Estimates for ideal, clean interfaces

formula & theory & remark & work of separation [J m-2] \\
\hline
cubic CaS (100)/tetragonal ZnGeAs$_2$ (100) stack & ML-estimated r2SCAN+rVV10 & - & 0.7 \\
Pnnm PtGe2(101) on Fm-3m Na2O(111) & ML-estimated r2SCAN+rVV10 & this method failed a lab check: work of separation & 0.8 \\
cubic DyH$_2$ (110)/orthorhombic Ni$_2$Ge (100) stack & ML-estimated r2SCAN+rVV10 & - & 2.2 \\
fcc Pt (111)/tetragonal Pd$_4$Se (110) stack & ML-estimated r2SCAN+rVV10 & - & 3.5 \\